Br8 I4 Ni2 Pd1 Rb6 (space group P-1) | ML-r2SCAN+U+rVV10 | mean electron effective mass 5.7 electron masses
B4 In3 La1 O12 (01-12) (space group R32), from the bulk band edges | ML-DFT-HSE06 | ionization potential 7.86 eV
Pt5AgP (space group P4/mmm), (100) surface | ML-DFT-r2SCAN | surface energy 1.63 J/m²
a-Si0.64Hf0.22Mg0.14O1.86 | ML-r2SCAN+rVV10 (remark: a learned potential made the glass) | formation energy -3.12 eV/atom